{"formula": "Al2O3/MoW interface", "xc": "ML-DFT (r2SCAN)", "remark": "a learned potential made the glass", "unrelaxed work of separation [J/m²]": 2.34}